Surrogate-model predictions

1. zinc-blende GaAs, complex of Ag replacing a Ga atom and C at a Ga site: ML-estimated HSE06 energy gain upon Ag_Ga(0) + C_Ga(+1) → Ag_Ga–C_Ga(+1) 0.55 eV
2. bixbyite Y2O3, interstitial N atom and a single F interstitial on neighbouring sites: ML-predicted HSE06 binding energy of the neutral pair 2.02 eV